Estimated by a model fitted to DFT

Ga2Se3(010) (Cc) on a Bi2Sn2O7(110) (Fd-3m) substrate; ML-r²SCAN+rVV10; interface separation energy 0.7 J/m²
F-43m CdTe(110) on Pnma CaSnO3(100); ML-r²SCAN+rVV10; interface separation energy 0.5 J/m²